Estimates for ideal, clean interfaces

1. film of SrZn2P2(10-11) on PtS(110): estimated r2SCAN+rVV10 work of separation (WoS) 1.46 J/m2
2. film of WC(10-11) on Ag3Sn(100): estimated r2SCAN+rVV10 work of separation (WoS) 2.76 J/m2
3. film of Rh2P(110) on ZrRh3(111): estimated r2SCAN+rVV10 work of separation (WoS) 3.78 J/m2
4. film of Bi12GeO20(100) on GeAsSe(001): estimated r2SCAN+rVV10 work of separation (WoS) 0.32 J/m2
5. film of ScAs(100) on Fe4N(111): estimated r2SCAN+rVV10 work of separation (WoS) 2.61 J/m2
6. film of Pt(111) on TiO2(101) [I4_1/amd]: estimated r2SCAN+rVV10 (remark: this method failed a lab check: work of separation) work of separation (WoS) 0.92 J/m2
7. I4/mcm Mo5Si3(101) on P3221 SiO2(10-10): estimated r2SCAN+rVV10 (remark: this method failed a lab check: work of separation) work of separation (WoS) 3.07 J/m2
8. film of Sc5Ge3(10-10) on Pt(100): estimated r2SCAN+rVV10 work of separation (WoS) 5.35 J/m2
9. film of Rb2Se(111) on Ca3Ti2O7(110): estimated r2SCAN+rVV10 work of separation (WoS) 0.66 J/m2
10. film of CoAl(110) on zircon-type YVO4(100): estimated r2SCAN+rVV10 (remark: this method failed a lab check: a work of adhesion's change between two substrates) interfacial cleavage energy 1 J/m2
11. film of SnS2(0001) on SrCaGe(001): estimated r2SCAN+rVV10 work of separation (WoS) 1.09 J/m2
12. film of Au(110) on Li2Te(110): estimated r2SCAN+rVV10 (remark: this method failed a lab check: work of separation) work of separation (WoS) 1.1 J/m2
13. P-3m1 CaMg2Bi2(10-11) on P3121 GaPO4(0001): estimated r2SCAN+rVV10 work of separation (WoS) 1.99 J/m2
14. I-42d CuInSe2(101) on Fm-3m PbF2(110): estimated r2SCAN+rVV10 work of separation (WoS) 0.44 J/m2
15. film of LaYO3(001) on tetragonal GeO2(110): estimated r2SCAN+rVV10 work of separation (WoS) 2.57 J/m2
16. film of MoSi2(101) on LiTl(100): estimated r2SCAN+rVV10 work of separation (WoS) 1.9 J/m2
17. film of Ni2Si(001) on cubic C(110): estimated r2SCAN+rVV10 (remark: this method failed a lab check: work of separation) work of separation (WoS) 4.31 J/m2
18. film of hexagonal NbN(10-10) on XeF3(10-1): estimated r2SCAN+rVV10 (remark: this method failed a lab check: work of separation) work of separation (WoS) 1.63 J/m2
19. film of ZrGe2(001) on GaSe(0001) [P6_3/mmc]: estimated r2SCAN+rVV10 (remark: this method failed a lab check: work of separation) work of separation (WoS) 0.43 J/m2
20. Be(0001) on N-ended MoN(11−20) (δ-MoN structure): estimated r2SCAN+rVV10 (remark: this method has passed no lab check, and failed one on pairs that react) interfacial cleavage energy 2.45 J/m2
21. film of PtGe(101) on BaCu2Se2(100): estimated r2SCAN+rVV10 (remark: this method failed a lab check: work of separation) work of separation (WoS) 1.61 J/m2
22. film of Pd(100) on BaMgF4(010): estimated r2SCAN+rVV10 (remark: this method failed a lab check: work of separation) work of separation (WoS) 0.54 J/m2
23. film of ScPd3(100) on LiF(100): estimated r2SCAN+rVV10 (remark: this method failed a lab check: work of separation) work of separation (WoS) 0.9 J/m2
24. P63/mmc Mg(10-11) on P4/mmm TiAl(001): estimated r2SCAN+rVV10 work of separation (WoS) 2.67 J/m2
25. film of hexagonal YSi2(10-10) on Cd(10-10): estimated r2SCAN+rVV10 work of separation (WoS) 1.25 J/m2
26. film of FeB(210) on BaSnO3(100): estimated r2SCAN+rVV10 (remark: this method failed a lab check: work of separation) work of separation (WoS) 1.6 J/m2
27. film of Cr(110) on LaMg2(111): estimated r2SCAN+rVV10 work of separation (WoS) 2.45 J/m2
28. film of Ta2AlC(0001) on BaPd(010): estimated r2SCAN+rVV10 work of separation (WoS) 1.63 J/m2
29. film of Ag(100) on Hf2N2S(0001): estimated r2SCAN+rVV10 (remark: this method failed a lab check: work of separation) work of separation (WoS) 1.2 J/m2
30. film of PtGe(011) on Tm(10-10): estimated r2SCAN+rVV10 work of separation (WoS) 3.97 J/m2
31. Im-3m V(100) on Pnma IrGe(011): estimated r2SCAN+rVV10 work of separation (WoS) 4.47 J/m2
32. P6/mmm TaB2(10-12) on Pm-3m LaZn(110): estimated r2SCAN+rVV10 work of separation (WoS) 3.18 J/m2